Estimates, from a fitted model

# ML-estimated direct gap [eV]; ML-estimated heat conductivity [W/m·K]; ML-estimated E_g [eV]
Cu1 S3 Sr1 Y1: 2.7 1.7 2.55
Bi1 Nb1 O6 Zn2 (R-3, rhombohedral): 3.6 1.4 2.83
Si0.4Ag2Ge0.6S3: 2.4 0.24 2.27
Cs3In2Cl8.82Br0.18: 4.7 0.64 4.69
O1 Se1: 3.5 3.7 3.07
Nd7InHg3O15: 3.9 1.7 3.32
As2 Be3: 2.0 16 1.33
Ag1 S2 Tm1: 3.2 1.1 2.50